# Learned estimates of DFT results (not simulated directly)

With ML-HSE06, we obtain for TlTaF6 (Pa-3) a high-frequency dielectric constant of 2.41.